FIrS (R3m) by ML-r²SCAN + SOC -> energy separation of the spin-split valence bands 86.59 meV